Machine-learning estimates.

We ran an ML model of a learned potential on Si₂₀.₉Sc₁₁.₂Y₆.₆O₄₇.₂N₁₄.₁ glass and found that its density is 3.42 g/cm³. When C2/c Nb₂O₅(100) deposited on F-43m AlAs(110) is calculated with ML-r²SCAN+rVV10 (remark: this method failed a lab check), the work of separation is 0.77 J/m². We ran ML-DFT (r2SCAN) on PtSSb in P2₁3, no. 198 and found that its resistivity at 300 K is 73 μΩ cm. When C₁₆H₃₂O₄ in P-1, no. 2 is calculated with ML-DFT (r2SCAN), the static dielectric constant is 3.62. When a TiN(001) coating on β-silicon nitride-structured Si₃N₄(10−10) is calculated with ML-r²SCAN+rVV10 with HSE06 band edges, the electron barrier is 3.22 eV. We ran ML-r²SCAN+rVV10 on a W(110) coating on 4H-structured SiC(10−10) (remark: this method failed a lab check) and found that its work of separation is 4.19 J/m². When Gd at the Na position (GdNa) in InNaTe₄Zn₂ in Pmn2₁, no. 31 is calculated with ML-r²SCAN+rVV10 with HSE06 band edges (remark: further charges may be stable; 4f levels left out), the transition level above valence band (0/-1) is 2.02 eV. When amorphous Ge19Si14Se46Ga21 is calculated with ML-r²SCAN+D3 (remark: a learned potential made the glass), the formation energy is -0.30 eV/atom. We ran ML-DFT (r2SCAN) on Br₁₄Cd₄Cl₂KRb₇ in P3, no. 143 and found that its bulk modulus is 13.5 GPa. We ran ML-DFT (r2SCAN) on BaCu₂PbSe₄ in C2/m, no. 12 and found that its electronic permittivity by r2SCAN is 12.1. When AgB₆Si (0 1 0) in Cmce, no. 64 (from the bulk band edges) is calculated with ML-DFT (r2SCAN), the ionization potential is 5.48 eV. When Dy₅MgTi₄ in P2/m, no. 10 is calculated with ML-r²SCAN, quasi-harmonic to first order, the mean linear thermal expansion at 300 K by r2SCAN is 10.8 10⁻⁶/K.